Approximate values: calculated results with some random noise added.

If approximate r2SCAN+rVV10 is used for Pm-3m TbZn(111) deposited on I-42d SiO2(101) (remark: this method failed a lab check: work of separation), the resulting separation work is 3.34 J/m².
If you need the separation work for I41/a HfGeO4(001) deposited on R-3m Bi2Se3(0001), approximate r2SCAN+rVV10 gives about 0.29 J/m².
Approximate r2SCAN+rVV10 predicts the separation work for I-42d CdSiAs2(110) deposited on P63mc CdS(10-10) to be 0.5 J/m².
Going by approximate r2SCAN+rVV10, the separation work for Pmc21 AlInN2(100) [wurtzite (11-20)] deposited on Cmce P(010) should be about 0.6 J/m².
In approximate r2SCAN+rVV10, the separation work associated with Fm-3m Au(111) deposited on P63/mcm Zr5Si3(0001) is 3.92 J/m².
In the case of I-42d ZnSnP2(110) on F-43m CdTe(110), the separation work from approximate r2SCAN+rVV10 is about 0.84 J/m².
For C2/m TaTe2(20-1) on Im-3m Mo(100), the separation work expected from approximate r2SCAN+rVV10 is 1.75 J/m².
Estimated separation work for Pm-3m YbPd(110) deposited on P-43m Cu3TaSe4(110) (remark: this method failed a lab check: work of separation) (approximate r2SCAN+rVV10): about 0.63 J/m².
Within the approximate r2SCAN+rVV10 approximation, the separation work for R-3m Sb(0001) deposited on R3m InGaZnO4(11-20) (remark: this method failed a lab check: work of separation) takes the value about 0.93 J/m².
Approximate r2SCAN+rVV10 predicts the separation work for Fm-3m Co2MnGa(100) deposited on Pnma CaSnO3(010) (remark: this method failed a lab check: work of separation) to be 2.50 J/m².
Our approximate r2SCAN+rVV10 estimate of the separation work for F-43m CdSe(110) deposited on Fm-3m Cs2TeCl6(110) is 0.6 J/m².
The entry for Im-3m K(100) deposited on Fm-3m PmPo(100) records the approximate r2SCAN+rVV10 separation work as about 0.55 J/m².
The table lists the approximate r2SCAN+rVV10 ideal work of separation (W_sep) for CuAu(101)/SrO-terminated SrTiO3(001) (remark: this method failed a lab check: a work of adhesion's change between two substrates) as about 0.60 J/m².
In approximate r2SCAN+rVV10, the separation work associated with Fd-3m LaPt2(111) deposited on I4/mcm Pt3Ge(101) is about 3.6 J/m².
If approximate r2SCAN+rVV10 is used for I4/mmm MoSi2(001) deposited on I4/mcm TiSb2(101), the resulting separation work is about 2.28 J/m².
For Pa-3 MgTe2(100) on P63mc CdS(11-20), the separation work at the approximate r2SCAN+rVV10 level of theory is about 1.18 J/m².
